Estimated by a model fitted to DFT

Within surrogate r2SCAN+rVV10, a PdHg(111)/SrMg(100) stack is found to have an ideal work of separation (W_sep) of 2.84 J m-2.
Within surrogate r2SCAN+rVV10, a ThRh3(111)/dititanium oxide (0001) stack is found to have an ideal work of separation (W_sep) of 5.26 J m-2.
Within surrogate r2SCAN+rVV10, a dysprosium(10-10)/Y3Ge5(001) stack is found to have an ideal work of separation (W_sep) of 2.46 J m-2.
Within surrogate r2SCAN+rVV10, a titanium diboride (10-12)/cesium hydride (100) stack (remark: this method failed a lab check: work of separation) is found to have an ideal work of separation (W_sep) of 1.34 J m-2.
a silver(111)/yttrium dodecaboride (100) stack was studied in surrogate r2SCAN+rVV10, where its ideal work of separation (W_sep) equals 1.86 J m-2.
Within surrogate r2SCAN+rVV10, a LuIr2(111)/IrGe4(0001) stack is found to have an ideal work of separation (W_sep) of 3.42 J m-2.
a sodium phosphide (10-10)/hexagonal cadmium selenide (0001)A stack was studied in surrogate r2SCAN+rVV10, where its ideal work of separation (W_sep) equals 0.7 J m-2.
Within surrogate r2SCAN+rVV10, a nickel antimonide (0001)/barium orthovanadate (0001) stack (remark: this method failed a lab check: work of separation) is found to have an ideal work of separation (W_sep) of 0.99 J m-2.
a Ti2GaC(0001)/copper(110) stack was studied in surrogate r2SCAN+rVV10, where its ideal work of separation (W_sep) equals 4.11 J m-2.
P-3m1 Ag2F(10-10) on P-3m1 MgI2(0001) was studied in surrogate r2SCAN+rVV10 (remark: this method failed a lab check: work of separation), where its ideal work of separation (W_sep) equals 0.36 J m-2.
a TiW(110) [bcc (110)]/cadmium fluoride (110) stack was studied in surrogate r2SCAN+rVV10 (remark: this method failed a lab check: work of separation), where its ideal work of separation (W_sep) equals 2.5 J m-2.
a cadmium fluoride (110)/aluminum phosphide (110) stack was studied in surrogate r2SCAN+rVV10, where its ideal work of separation (W_sep) equals 2.07 J m-2.
Within surrogate r2SCAN+rVV10, a rhodium(111)/tin disulfide (0001) stack (remark: this method failed a lab check: work of separation) is found to have an ideal work of separation (W_sep) of 1.97 J m-2.
Within surrogate r2SCAN+rVV10, the lead(111)–lanthanum indate (010) interface (remark: this method failed a lab check: a work of adhesion's change between two substrates) is found to have a separation work of 1.76 J m-2.
Within surrogate r2SCAN+rVV10, a thulium(10-11)/ZrCoBi(110) stack (remark: this method failed a lab check: work of separation) is found to have an ideal work of separation (W_sep) of 2.68 J m-2.
a CaTi2O4(021)/copper(100) stack was studied in surrogate r2SCAN+rVV10, where its ideal work of separation (W_sep) equals 2.57 J m-2.
Within surrogate r2SCAN+rVV10, a niobium diselenide (0001)/Ba4Ta2O9(0001) stack (remark: this method failed a lab check: work of separation) is found to have an ideal work of separation (W_sep) of 0.41 J m-2.
Within surrogate r2SCAN+rVV10, Im-3m Li(100) on Cmcm BaCu4S3(021) (remark: this method failed a lab check: work of separation) is found to have an ideal work of separation (W_sep) of 1.6 J m-2.
Pbcn CaNb2O6(100) on R-3m RbDyO2(0001) was studied in surrogate r2SCAN+rVV10, where its ideal work of separation (W_sep) equals 1.11 J m-2.
Within surrogate r2SCAN+rVV10, a cesium(110)/TiAlN2(001) [rock salt (100)] stack is found to have an ideal work of separation (W_sep) of 0.36 J m-2.
Pm-3m CsCl(110) on I4/mmm Ba2HfS4(001) was studied in surrogate r2SCAN+rVV10, where its ideal work of separation (W_sep) equals 0.31 J m-2.
Within surrogate r2SCAN+rVV10, Pm-3n Nb3Ge(111) on Pm-3n Nb3Au(111) is found to have an ideal work of separation (W_sep) of 4.71 J m-2.
Within surrogate r2SCAN+rVV10, the gold(111)–Sn-terminated titanium tin carbide (0001) interface (remark: this method has passed no lab check, and failed one on pairs that react) is found to have a separation work of 1.74 J m-2.
Within surrogate r2SCAN+rVV10, a hafnium carbide (100)/Ir3Si(101) stack is found to have an ideal work of separation (W_sep) of 3.37 J m-2.
P63/mmc RhTe(10-10) on P63/mmc La(0001) was studied in surrogate r2SCAN+rVV10, where its ideal work of separation (W_sep) equals 2.65 J m-2.
C2/c Ta6S(10-1) on R-3c Fe2O3(01-12) was studied in surrogate r2SCAN+rVV10 (remark: this method failed a lab check: work of separation), where its ideal work of separation (W_sep) equals 2.96 J m-2.
a tantalum carbide (100)/copper aluminum ditelluride (001) stack was studied in surrogate r2SCAN+rVV10 (remark: this method failed a lab check: work of separation), where its ideal work of separation (W_sep) equals 0.62 J m-2.
Within surrogate r2SCAN+rVV10, Pm-3m Fe4N(100) on C2/m Ni3Sn4(001) is found to have an ideal work of separation (W_sep) of 3.41 J m-2.
Within surrogate r2SCAN+rVV10, a Hf2Te(001)/VIr3(100) stack is found to have an ideal work of separation (W_sep) of 2.87 J m-2.
Y(0001) on RuSi(110) (caesium chloride structure) was studied in surrogate r2SCAN+rVV10 (remark: this method has passed no lab check, and failed one on pairs that react), where its separation work equals 3.12 J m-2.
an iridium oxide (101)/LiZn(100) stack was studied in surrogate r2SCAN+rVV10, where its ideal work of separation (W_sep) equals 3.26 J m-2.
an AuSn(10-11)/Ir2Si(001) stack was studied in surrogate r2SCAN+rVV10, where its ideal work of separation (W_sep) equals 2.56 J m-2.